Values estimated by a neural network for real and hypothetical materials.

- NaNi2Al2(101) (P4/nmm): an ML model of the study of adsorption in HSE06 (starting from r2SCAN's structures) HSE06 adsorption energy of H2O -0.56 eV
- Ti2NbAl14Fe4Pt5(001) (I4/mmm): ML-r2SCAN meta-GGA S adsorption energy (r2SCAN) -2.08 eV
- Ag2AlSn(102) (P4/mmm): ML-r2SCAN meta-GGA H adsorption energy (r2SCAN) 0.03 eV
- NbFeB (P-62m), (11-21) surface: an ML model of the study of adsorption in HSE06+D4 (starting from r2SCAN+rVV10's structures) Cl* adsorption energy ΔE_ads (hybrid DFT, HSE06+D4) -2.48 eV
- Mn2In3Cu2Te9(011) (Amm2): ML-r2SCAN meta-GGA H adsorption energy (r2SCAN) 0.03 eV
- TiFe2Pd10W(110) (Cmme): ML-RPBE RPBE ΔE_ads(*O) -0.52 eV
- MnNi5(111) (P2/m): ML-RPBE RPBE ΔE_ads(*H) -0.48 eV
- Li2BeSi(101) (I4/mcm): an ML model of the study of adsorption in HSE06 (starting from r2SCAN's structures) HSE06 adsorption energy of CO -0.95 eV
- Be3Sn3BSbAs6 (I-42d), (110) surface: ML-RPBE RPBE adsorption energy of CH3 0.31 eV
- Ca3RhO5 (P4/ncc), (101) surface: an ML model of the study of adsorption in HSE06 (starting from r2SCAN's structures) HSE06 adsorption energy of CH3 -0.21 eV
- MnRh3 (Pm-3m), (110) surface: ML-RPBE RPBE ΔE_ads(*H) -0.43 eV
- TiMnC2(10-10) (P63/mmc): ML-RPBE RPBE ΔE_ads(*H) -0.21 eV
- AgSb3(100) (Im-3): ML-RPBE RPBE ΔE_ads(*H) 0.31 eV
- NiMn2Se5(100) (Cmcm): ML-RPBE RPBE adsorption energy of CO -0.21 eV
- VPd3Pt2(131) (Cmmm): an ML model of the study of adsorption in HSE06 (starting from r2SCAN's structures) Ead of Cl using HSE06 -1.56 eV
- InAlSb2 (P-4m2), (112) surface: ML-r2SCAN meta-GGA *CO adsorption energy ΔE from r2SCAN -0.67 eV